Estimates, from a fitted model

Columns: ML-estimated band gap [electronvolts]; ML-estimated formation enthalpy [eV/atom]
CaTe2H2O8 3.79 -1.54
KTa3Se2O12 3.98 -2.29
Pr0.1Ce0.9OSbSe2 0.62 -1.79
Cs0.1Rb2.9LiWO5 4.25 -2.20
LaGa(AgTe2)2 0.83 -0.72
Ba2NdO6V 3.09 -3.21
LiGa0.9In0.1S2 3.85 -1.21
MgAl2Se4 3.46 -1.24